# Predictions of a model fitted to DFT for real and hypothetical materials (not calculations)

| compound | symmetry | case | theory | remark | result |
|---|---|---|---|---|---|
| BaBi4PAu3 | Imm2 | (100) surface | ML-r2SCAN | - | E_vac − E_F 3.93 eV |
| hexagonal LaMgNa | P-62m, hexagonal | (11-21) slab | ML-RPBE | - | RPBE adsorption energy of N -1.99 eV |
| orthorhombic Na4ThPb2CO8 | Pmc21, orthorhombic | - | ML-r2SCAN | - | clamped-ion dielectric permittivity ε(∞) 3.93 |
| Ga0.875Al0.125N/Zn0.875Cd0.125O, pseudomorphic on ZnO(10−10) | - | - | ML-HSE06 + SOC | this method failed a lab check | E_c(Cd0.125Zn0.875O) - E_c(Al0.125Ga0.875N) -0.71 eV |
| Cr2P3TeO12 | Cc | (021) surface | an ML model of the study of adsorption in HSE06+D4 (starting from r2SCAN's structures) | - | ΔE_ads of H (HSE06-D4) -1.47 eV |
| Os3TeI7 homobilayer | - | - | ML-r2SCAN+rVV10 | this method failed a lab check | ideal work of separation 0.292 J/m2 |
| orthorhombic H19C6S6N13O16 | Pmma, orthorhombic | - | ML-HSE06 | - | estimated E_g 5.77 eV |
| glassy Al7Ge21As12Te60 (at.%) | - | - | ML-r2SCAN+D3 | a learned potential made the glass | formation energy E_f 0.00 eV/atom |
| RaSrCaSeO6 | F-43m | - | ML-r2SCAN | - | shear modulus of elasticity 69 GPa |
| glassy Zn59Te14S27 (at.%) | - | - | ML-r2SCAN | a learned potential made the glass | static k value 15.0 |
| Mo(100)/monolayer WS2 | - | - | ML-r2SCAN+rVV10 | - | unrelaxed W_sep 1.90 J/m2 |
| monoclinic Ti3O(IrO4)3 | P21/m, monoclinic | - | ML-r2SCAN | - | estimated E_g 0.00 eV |
| orthorhombic BiCoMn2O6 | Pbcm, orthorhombic | - | ML-r2SCAN+U | - | average electron effective mass 1.49 m₀ |
| glassy Nb0.66Si0.34O1.14N0.79 | - | - | ML-r2SCAN+rVV10 | a learned potential made the glass | Young's modulus E 120 GPa |
| monoclinic Y6SiP2Se3 | C2/m, monoclinic | - | ML-r2SCAN | - | bulk modulus 82 GPa |
| CuGaSi2As4 | I-4 | - | ML-r2SCAN+rVV10 | without LO-TO splitting | highest-frequency Γ mode without LO–TO splitting 412 cm^-1 |
| β-Al0.25Ga1.75O3/β-Ga2O3 on β-Al1.25Ga0.75O3(010) | - | - | an ML model of a dielectric-dependent hybrid + SOC | this method failed a lab check | E_v(β-Al0.25Ga1.75O3) - E_v(β-Ga2O3) 0.04 eV |
| TiAl3 in contact with F-terminated diamond(100) | - | - | ML-r2SCAN with HSE06 band edges | this method failed a lab check | n-type SBH 1.01 eV |
| cubic Zr2TcCu | Fm-3m, cubic | (110) slab | ML-RPBE | - | RPBE adsorption energy of H -0.86 eV |
| tetragonal ZnPbSb2 | I-42d, tetragonal | Pb and Sb on each other's sites, charge: 0 | ML-r2SCAN | - | antisite pair formation energy (nearby sites) 0.49 eV |
| CuMgInTe3 | Cm | - | ML-r2SCAN+rVV10 | - | bulk modulus 46.2 GPa |
| Sr2InGaTe5 | Cmc21 | - | ML-r2SCAN+rVV10 | - | effective mass (holes) 0.83 m₀ |
| Ta2MoS6 homobilayer | - | - | ML-r2SCAN+rVV10 | this method failed a lab check | ideal work of separation 0.368 J/m2 |
| orthorhombic Sc2SeO6 | Ccce, orthorhombic | (001) slab | ML-r2SCAN | - | surface energy per unit area 0.99 J/m2 |